crystal  symmetry  case  method  result
AgCuMgSiSe4  I-4  (110) surface  ML-RPBE  E_ads(H) from RPBE 0.74 eV
RhIrGe2 (011)  #31  -  an ML model of the study of adsorption in HSE06+D4 (starting from r2SCAN's structures)  E_ads(O) from HSE06+D4 1.09 eV
Mg3Zr25Be2N30 (10-10)  #164  -  an ML model of the study of adsorption in HSE06+D4 (starting from r2SCAN's structures)  E_ads(C) from HSE06+D4 2.65 eV
LaPdGe2  Cmcm  (131) surface  ML-RPBE  E_ads(H) from RPBE 0.09 eV
Ir6ZnAl5  Cmmm  (100) surface  ML-RPBE  E_ads(Cl) from RPBE -0.90 eV
RuRhPt2 (10-14)  #160  -  an ML model of the study of adsorption in HSE06+D4 (starting from r2SCAN's structures)  E_ads(O) from HSE06+D4 0.16 eV
NaPdSn (111)  #62  -  ML-RPBE  E_ads(N) from RPBE 1.44 eV
Co3Cu2Sn10 (10-11)  #161  -  ML-DFT (r2SCAN)  meta-GGA (r2SCAN) adsorption energy for *C 3.38 eV